At the ML-r²SCAN+rVV10 level, a single niobium impurity atom in hexagonal C (carbon) (space group P63/mmc) shows a heat of solution from its element of 4.83 eV.
According to ML-r2SCAN, monoclinic NaCeSbO6 (space group C2/c) has an electron effective mass of 32 m_e.
At the ML-r2SCAN level, the (110) surface of Na2Li2CrPdO6 (space group P1) shows an ionization potential of 4.03 eV.
According to ML-r2SCAN, LuGa3O6 (space group R-3m) (remark: without LO-TO splitting) has a highest zone-center phonon of 741 cm-1.
According to an ML model of the study of adsorption in HSE06+D4 (starting from r²SCAN's structures), monoclinic Y4Au9Al27(001) (space group C2/m) has an adsorption energy of CO by HSE06+D4 of -0.77 eV.
According to ML-HSE06, Mg substituting for La (Mg_{La}) in high-temperature La2WO6 (remark: further charges may be stable) has a transition level above valence band (0/-1) of 1.01 eV.
At the ML-r²SCAN+rVV10 level, amorphous 66SiO2–34WO3 (mol%) (remark: a learned potential made the glass) shows a formation energy of -2.62 eV/atom.
At the ML-r²SCAN+rVV10 level, K(110)/litharge-type SnO(001) (remark: this method failed a lab check) shows a work of separation of 0.24 J/m².
At the ML-r2SCAN level, hexagonal La3TiAs5 (space group P63/mcm) shows a bulk modulus of 77 GPa.
According to ML-r2SCAN, tetragonal Ra2MgGe2O7 (space group P-421m) has an electronic permittivity of 3.04.
According to ML-r²SCAN+rVV10 with HSE06 band edges, the cubic Na2Te(110)/tetragonal CdF2(100) interface has a valence offset (film less substrate) of 3.59 eV.
At the ML-r2SCAN level, triclinic Y3In2Ga15N20 (space group P-1) shows a mean lattice thermal conductivity with one isotope of each element at 300 K by the Boltzmann equation in r2SCAN of 16.9 W/(m K).
At the ML-r²SCAN+rVV10 level, monoclinic RbAgISe3 (space group P21/c) shows a hole mass of 1.41 m_e.
According to an ML model of a dielectric-dependent hybrid with spin–orbit coupling, the junction between Ba0.5Pb0.5Hf0.25Ti0.75O3 and Pb0.5Sr0.5SnO3 on a (001) KNbO3 substrate (remark: this method failed a lab check) has an electron barrier from the first layer into the second of 0.50 eV.
At the ML-r2SCAN level, a neutral N vacancy in Ca9Si3N10 (space group P21) (N-rich) shows a formation energy of 3.21 eV.
According to ML-r²SCAN+rVV10, 1L-ZrSe2 supported on TiTe2 has a unrelaxed work of separation of 0.27 J/m².
At the ML-r2SCAN level, orthorhombic MgAl2B33C2 (space group Ama2) shows a shear modulus of 194 GPa.
According to ML-r2SCAN, orthorhombic Be2Ge5N8 (space group Pmn21) has a bulk modulus of 182 GPa.
At the ML-r²SCAN, with HSE06's ε∞ level, cubic SrCaFeNbO6 (space group F-43m) shows a static dielectric constant of 75.
At the ML-r2SCAN level, Pt with Zr in solid solution (900 K) shows a free energy of segregation to grain boundaries of -0.14 eV.
According to ML-r2SCAN, tetragonal Y3CuAg2(105) (space group P4/mmm) has a work function of 3.30 eV.
At the ML-r2SCAN level, Tb2Sn2O7 (space group Fd-3m) shows a shear modulus of 105 GPa.
At the ML-HSE06 with spin–orbit coupling level, the junction between GaP0.625As0.375 and GaP0.125As0.875 on a (001) GaAs substrate (remark: this method failed a lab check) shows an electron barrier from the first layer into the second of -0.15 eV.
According to ML-r²SCAN with HSE06 band edges, a missing O atom (V_{O}) in monoclinic CuMg2O3 (space group P21/c) (remark: further charges may be stable) has a transition level above valence band (+1/0) of 1.64 eV.